Estimates for ideal, clean interfaces

Within ML-r2SCAN+rVV10, hexagonal YCu5(10-10) deposited on orthorhombic CuSe2(010) is found to have a work of separation (WoS) of 2.94 J/m².

Within ML-r2SCAN+rVV10, cubic SrCl2(111) deposited on loellingite FeAs2(101) is found to have a work of separation (WoS) of 0.36 J/m².

Within ML-r2SCAN+rVV10, tetragonal Mo3B2(110) deposited on hexagonal NbAu2(10-10) is found to have a work of separation (WoS) of 5.67 J/m².

body-centered cubic K(111) deposited on hexagonal Nb2GaC(0001) was studied in ML-r2SCAN+rVV10, where its work of separation (WoS) equals 0.95 J/m².

cubic LaPd3(100) deposited on orthorhombic WTe2(001) was studied in ML-r2SCAN+rVV10, where its work of separation (WoS) equals 1.36 J/m².

Within ML-r2SCAN+rVV10, tetragonal YB4(001) deposited on tetragonal Mo5Si3(100) is found to have a work of separation (WoS) of 4.34 J/m².

Within ML-r2SCAN+rVV10, P63/mmc Sr(0001) on Immm K2PtS2(001) (remark: this method failed a lab check: work of separation) is found to have a work of separation (WoS) of 0.45 J/m².

Within ML-r2SCAN+rVV10, tetragonal MnPd(001) deposited on B1 MgO(100) (remark: this method failed a lab check: work of separation) is found to have a work of separation (WoS) of 1.43 J/m².